# Output of a DFT surrogate for known or invented materials (not simulated directly)

With ML-r2SCAN meta-GGA, we obtain for a neutral Sn vacancy in La3GaSnS7 (space group P63) (Sn-rich) an E<sub>form</sub> of 1.70 eV.
Calculations on CsRb<sub>4</sub>CuSb<sub>2</sub> (space group R-3m) with ML-r2SCAN+rVV10 yield a ΔH<sub>f</sub> of -0.46 eV/atom.
Calculations on Zr3Mn8Zn (space group P3m1) with ML-r2SCAN meta-GGA yield an estimated energy band gap of 0.00 eV.
With ML-r2SCAN meta-GGA, we obtain for the neutral point defect V<sub>Mg</sub> in Mg<sub>3</sub>MoO<sub>6</sub> (space group R3) (Mg-rich) an E<sub>form</sub> of 8.57 eV.
With ML-r2SCAN+rVV10, we obtain for amorphous Si86N14 at 2.266 g/cm³ (remark: a learned potential made the glass) an elastic modulus of 119 GPa.
Calculations on ZnSeO3 (space group P21/c) with ML-r2SCAN+rVV10 yield a ΔH<sub>f</sub> of -1.22 eV/atom.
Calculations on NaLiSrZnAs<sub>2</sub> (space group P3m1) with ML-r2SCAN+rVV10 yield a m<sub>h</sub> of 0.42 m₀.
With ML-r2SCAN with hybrid band edges, we obtain for monolayer WS<sub>2</sub> with an a-Hf<sub>0.8</sub>Al<sub>0.2</sub>O<sub>1.9</sub> overlayer (remark: a learned potential made the glass; this method failed a lab check) a conduction band discontinuity (Hf<sub>0.8</sub>Al<sub>0.2</sub>O<sub>1.9</sub> relative to WS<sub>2</sub>) of 1.94 eV.